According to ML-DFT (r2SCAN), W₅RuRhGa₅ (space group No. 10) has an E_coh of 5.6 eV atom⁻¹.
According to ML-DFT (r2SCAN), Ti7N6 (space group R-3) has an E_coh of 6.6 eV atom⁻¹.
At the ML-DFT (r2SCAN) level, V₇CrAsAu (space group No. 79) shows an E_coh of 4.4 eV atom⁻¹.
According to ML-DFT (r2SCAN), Th₃Zn₃In₄ (space group No. 220) has an E_coh of 3.5 eV atom⁻¹.
According to ML-DFT (r2SCAN), ordered Mg₁.₅Zn₁.₅TeO₆ (space group No. 199) has an E_coh of 4.3 eV atom⁻¹.
At the ML-DFT (r2SCAN) level, ScSn₃ (space group No. 63) shows an E_coh of 3.8 eV atom⁻¹.
According to ML-DFT (r2SCAN), Au7Bi (space group Fm-3m) has an E_coh of 3.2 eV atom⁻¹.
At the ML-DFT (r2SCAN) level, Sr2CuAl (space group P21/m) shows an E_coh of 2.9 eV atom⁻¹.
At the ML-DFT (r2SCAN) level, CaSc2In2 (space group P222) shows an E_coh of 3.4 eV atom⁻¹.
At the ML-DFT (r2SCAN) level, ZrMn₆Si₂Zn₄ (space group No. 191) shows an E_coh of 3.4 eV atom⁻¹.
At the ML-DFT (r2SCAN) level, LaMgCuSi2 (space group I-4m2) shows an E_coh of 4.3 eV atom⁻¹.
According to ML-DFT (r2SCAN), MnZn2GaO4 (space group I-42m) has an E_coh of 4.3 eV atom⁻¹.
At the ML-DFT (r2SCAN) level, Ba₆Rh₂Au₆O₁₅ (space group No. 160) shows an E_coh of 4.6 eV atom⁻¹.
According to ML-DFT (r2SCAN), Sc₈C₃O₃N (space group No. 166) has an E_coh of 6.6 eV atom⁻¹.
According to ML-DFT (r2SCAN), Zr₃Ta₆C₇ (space group No. 162) has an E_coh of 8.0 eV atom⁻¹.
According to ML-DFT (r2SCAN), ScCu₄Zn (space group No. 216) has an E_coh of 3.7 eV atom⁻¹.
At the ML-r²SCAN+rVV10 level, Cu₂NiSbTe₄ (space group No. 166) shows an E_coh of 3.3 eV atom⁻¹.
At the ML-DFT (r2SCAN) level, SrAuGa₂Al (space group No. 44) shows an E_coh of 3.5 eV atom⁻¹.
According to ML-DFT (r2SCAN), LaMnAs2P2Ir (space group P4/nmm) has an E_coh of 4.6 eV atom⁻¹.
At the ML-r²SCAN+rVV10 level, BiClF₂ (space group No. 63) shows an E_coh of 3.6 eV atom⁻¹.
At the ML-r²SCAN+rVV10 level, Ba2Ce3Se8 (space group C2/m) shows an E_coh of 4.9 eV atom⁻¹.
According to ML-DFT (r2SCAN), K₃Gd(AsO₄)₂ (space group No. 11) has an E_coh of 4.7 eV atom⁻¹.
At the ML-DFT (r2SCAN) level, K₂GeCBrCl (space group No. 5) shows an E_coh of 3.7 eV atom⁻¹.
According to ML-DFT (r2SCAN), Sn₃P₁₄ (space group No. 14) has an E_coh of 3.3 eV atom⁻¹.
At the ML-DFT (r2SCAN) level, FeSc15O24 (space group C2) shows an E_coh of 7.1 eV atom⁻¹.
According to ML-DFT (r2SCAN), Lu₅Ni₄Si₁₀ (space group No. 127) has an E_coh of 5.3 eV atom⁻¹.
According to ML-DFT (r2SCAN), In4RuO5 (space group P-3m1) has an E_coh of 4.4 eV atom⁻¹.
According to ML-DFT (r2SCAN), NMg₅Ga₃ (space group No. 63) has an E_coh of 2.7 eV atom⁻¹.
According to ML-DFT (r2SCAN), Ba₃Pd₂Hg₃ (space group No. 63) has an E_coh of 2.6 eV atom⁻¹.
According to ML-r²SCAN+rVV10, CsNa₂TlSiO₄ (space group No. 164) has an E_coh of 4.5 eV atom⁻¹.
According to ML-DFT (r2SCAN), Zr₆In₃Ni₄Ir₄Pd (space group No. 143) has an E_coh of 5.9 eV atom⁻¹.
At the ML-r²SCAN+rVV10 level, Sm₂ZnSb₄ (space group No. 115) shows an E_coh of 3.9 eV atom⁻¹.